Estimates for ideal, clean interfaces

Crystal & Method & Remark & Work of separation [J/m²] \\
\hline
YB4(110) (P4/mbm)/V2MoO8(010) (Cmm2) junction & estimated r2SCAN+rVV10 & this method failed a lab check: work of separation & 2.82 \\
Pm-3n Nb3Au(110) on P-6m2 NbN(10-10) & estimated r2SCAN+rVV10 & - & 4.29 \\
HoMg(100) (Pm-3m)/Pt(111) (Fm-3m) junction & estimated r2SCAN+rVV10 & - & 4.75 \\
MoTe2(001) (P21/m)/GeO2(100) (P42/mnm) junction & estimated r2SCAN+rVV10 & this method failed a lab check: work of separation & 0.25 \\
P-6m2 GaSe(0001) on R-3 Y6WO12(10-11) & estimated r2SCAN+rVV10 & - & 0.33 \\
P21/c MoO2(10-1) on Fm-3m LiF(100) & estimated r2SCAN+rVV10 & this method failed a lab check: work of separation & 0.23 \\
Hf(0001) on Sc-ended ScB2(0001) & estimated r2SCAN+rVV10 & this method has passed no lab check, and failed one on pairs that react & 3.16 \\
NdGa2(0001) (P6/mmm)/ZrS2(0001) (P-3m1) junction & estimated r2SCAN+rVV10 & this method failed a lab check: work of separation & 1.97 \\
MoTe2(0001) (P63/mmc)/MgBe2N2(0001) (P-3m1) junction & estimated r2SCAN+rVV10 & - & 0.32 \\
Hf(10-11) (P63/mmc)/LaOS(201) (Cmce) junction & estimated r2SCAN+rVV10 & this method failed a lab check: work of separation & 2.99 \\
Pm-3m MgAu(100) on P4/nmm SrHBr(001) & estimated r2SCAN+rVV10 & this method failed a lab check: work of separation & 0.34 \\
ScRh3(111) (Pm-3m)/Ti2GaC(0001) (P63/mmc) junction & estimated r2SCAN+rVV10 & - & 5.02 \\
Fm-3m Fe3Si(110) on Cmm2 V2MoO8(010) & estimated r2SCAN+rVV10 & this method failed a lab check: work of separation & 2.51 \\
Cmc21 Cs2Se3(110) on Pnma BiF3(101) & estimated r2SCAN+rVV10 & - & 0.61 \\
Hf(0001) on KBr(001) & estimated r2SCAN+rVV10 & this method failed a lab check: a work of adhesion's change between two substrates & 0.51 \\
IrO2(110) (P42/mnm)/La2BiO2(101) (I4/mmm) junction & estimated r2SCAN+rVV10 & - & 2.47 \\